Estimates from a network trained on simulations for known or invented materials:

an ML model of a learned potential gives amorphous GaGeSbSe (atomic ratio Ga:Ge:Sb:Se = 12:10:17:61) a ρ$_{mass}$ of 4.78 g cm⁻³.

an ML model of a learned potential gives amorphous La44Si42Ta14 oxynitride with 23% N a ρ$_{mass}$ of 5.36 g cm⁻³.

an ML model of a learned potential predicts that amorphous Mg–Y–Ti–O (32.3 at.% Mg, 8.2 at.% Y, 5 at.% Ti and 54.5 at.% O) has a ρ$_{mass}$ of 3.70 g cm⁻³.

an ML model of a learned potential predicts that amorphous SbS (atomic ratio Sb:S = 65:35) has a ρ$_{mass}$ of 5.15 g cm⁻³.

an ML model of a learned potential gives amorphous GeTeS (atomic ratio Ge:Te:S = 24:3:73) a ρ$_{mass}$ of 2.43 g cm⁻³.

an ML model of a learned potential gives amorphous GaSbTeS (atomic ratio Ga:Sb:Te:S = 15:16:11:58) a ρ$_{mass}$ of 3.92 g cm⁻³.

an ML model of a learned potential predicts that amorphous Si–Sc–Mg–O (22.7 at.% Si, 10.8 at.% Sc, 2.5 at.% Mg and 64 at.% O) has a ρ$_{mass}$ of 2.66 g cm⁻³.

an ML model of a learned potential gives amorphous SiAsTeSe (atomic ratio Si:As:Te:Se = 21:8:28:43) a ρ$_{mass}$ of 3.94 g cm⁻³.

an ML model of a learned potential predicts that amorphous Ga98Y2 oxynitride with 22% N has a ρ$_{mass}$ of 4.40 g cm⁻³.

an ML model of a learned potential gives amorphous GeTeSe (atomic ratio Ge:Te:Se = 29:6:65) a ρ$_{mass}$ of 4.02 g cm⁻³.

an ML model of a learned potential gives amorphous AsSbSeS (atomic ratio As:Sb:Se:S = 19:5:21:55) a ρ$_{mass}$ of 3.19 g cm⁻³.

an ML model of a learned potential predicts that amorphous Al–Ge–O (26.4 at.% Al, 11.3 at.% Ge and 62.3 at.% O) has a ρ$_{mass}$ of 3.27 g cm⁻³.

an ML model of a learned potential gives amorphous As20Ge10Se57Te13 a ρ$_{mass}$ of 4.35 g cm⁻³.

an ML model of a learned potential predicts that amorphous Si–La–Y–O–N (22 at.% Si, 11.6 at.% La, 6.4 at.% Y, 38.4 at.% O and 21.6 at.% N) has a ρ$_{mass}$ of 4.45 g cm⁻³.

an ML model of a learned potential predicts that amorphous Si–Ta–Ti–O (14.6 at.% Si, 9.8 at.% Ta, 7.3 at.% Ti and 68.3 at.% O) has a ρ$_{mass}$ of 4.01 g cm⁻³.

an ML model of a learned potential gives amorphous Si–La–Sc–Al–O (17.2 at.% Si, 14.3 at.% La, 3.3 at.% Sc, 1.8 at.% Al and 63.4 at.% O) a ρ$_{mass}$ of 4.24 g cm⁻³.

an ML model of a learned potential gives amorphous SbSeS (atomic ratio Sb:Se:S = 32:56:12) a ρ$_{mass}$ of 4.93 g cm⁻³.

an ML model of a learned potential predicts that amorphous SiAsSe (atomic ratio Si:As:Se = 10:14:76) has a ρ$_{mass}$ of 3.84 g cm⁻³.

an ML model of a learned potential gives amorphous La41Si41Ta18 oxide a ρ$_{mass}$ of 5.17 g cm⁻³.

an ML model of a learned potential gives amorphous Si–Ta–O–N (21 at.% Si, 12.4 at.% Ta, 54 at.% O and 12.7 at.% N) a ρ$_{mass}$ of 4.29 g cm⁻³.

an ML model of a learned potential predicts that amorphous Y63As23Al14 oxynitride with 9% N has a ρ$_{mass}$ of 4.67 g cm⁻³.

an ML model of a learned potential gives amorphous Si–Y–O (32.2 at.% Si, 1.3 at.% Y and 66.4 at.% O) a ρ$_{mass}$ of 2.28 g cm⁻³.

an ML model of a learned potential predicts that amorphous GeSbTe (atomic ratio Ge:Sb:Te = 30:24:46) has a ρ$_{mass}$ of 5.73 g cm⁻³.

an ML model of a learned potential predicts that amorphous Si–Al–Sc–O–N (30.5 at.% Si, 6.2 at.% Al, 1.9 at.% Sc, 38.1 at.% O and 23.3 at.% N) has a ρ$_{mass}$ of 2.72 g cm⁻³.